ML-r2SCAN with HSE06's shift predicts that melt-quenched amorphous (SiO₂)₀.₅₁₆(TiO₂)₀.₄₃₂(La₂O₃)₀.₀₅₃ (remark: a learned potential made the glass; this method failed a lab check) has an estimated band gap energy by the Tauc method of 4.49 eV.
ML-r2SCAN+rVV10 predicts that BeAl₂SnSb₄ (space group I4̄, tetragonal) (temperature: 300) has an isotopically pure average lattice thermal conductivity at 300 K (r2SCAN, BTE) of 28.9 W/m·K.
ML-HSE06 hybrid DFT gives the SrTa₂O₃(PO₄)₂(101̄7) surface (space group R3̄m, rhombohedral) (from the bulk band edges) an ionization potential (IP) of 9.14 eV.
ML-r2SCAN+rVV10 gives C₁₃H₁₆ClNaN₃O₃ (space group P1̄, triclinic) an effective mass of holes of 12.9 m_0.
ML-r2SCAN+rVV10 gives melt-quenched amorphous (In₂O₃)₀.₅₀₄(Al₂O₃)₀.₂₃₅(SnO₂)₀.₂₆₁ (remark: a learned potential made the glass) an elastic modulus (E) of 119 GPa.
ML-r2SCAN meta-GGA predicts that amorphous Co85Al9Hf2Ge4 (remark: a learned potential made the glass; the modulus is about 15% above a fully relaxed glass's) has an elastic modulus (E) of 152 GPa.
ML-r2SCAN+rVV10 gives the AgYTe₂(100) (P4̄2₁m)/Pt₂Si(112) (I4/mmm) interface (remark: this method failed a lab check) a work of separation per unit area of 1.45 J m⁻².
an ML model of a dielectric-dependent hybrid+SOC gives the PbZrₓTi₁₋ₓO₃ (x = 0.5)–Ba₀.₅Sr₀.₅Zr₀.₂₅Sn₀.₇₅O₃ heterointerface on a (001) Sr₀.₅Pb₀.₅HfO₃ substrate (remark: this method failed a lab check) an Ec(Ba₀.₅Sr₀.₅Zr₀.₂₅Sn₀.₇₅O₃) - Ec(PbZr₀.₅Ti₀.₅O₃) of 0.44 eV.
an ML model of a dielectric-dependent hybrid+SOC predicts that LaScO3/CaSnO3 on LaInO3(001) (remark: this method failed a lab check) has an Ev(LaScO₃) - Ev(CaSnO₃) of 0.63 eV.
an ML model of the study of adsorption in HSE06+D4 (starting from r2SCAN's structures) gives the Cu₂BeGeTe₃Se(010) surface (space group Cm, monoclinic) a ΔE_ads of H (HSE06-D4) of 0.32 eV.
an ML model of a learned potential predicts that amorphous Si52Y48 oxide has a mass density (ρ) of 3.78 g/cm3.
ML-r2SCAN with hybrid band edges gives amorphous Si0.8P0.2O2.1 on GaAs (remark: a learned potential made the glass; this method failed a lab check) an Ec(Si₀.₈P₀.₂O₂.₁) - Ec(GaAs) of 3.80 eV.
ML-r2SCAN meta-GGA predicts that Y₂NiCr₃Ge₄ (space group P4̄m2, tetragonal) has a plasma frequency of 2.38 eV.
ML-r2SCAN meta-GGA gives CdZn₂GeAs₂S₂ (space group I4̄m2, tetragonal) an incompressibility of 68 GPa.
ML-HSE06 hybrid DFT predicts that the ordered Zn₀.₂₅Cd₀.₇₅Te(102) surface (space group I4̄2m, tetragonal) (from the bulk band edges) has an ionization potential (IP) of 5.73 eV.
ML-r2SCAN+U predicts that Rb₅V₃O₁₀ (space group P4₁2₁2, tetragonal) has an effective mass of holes of 17.8 m_0.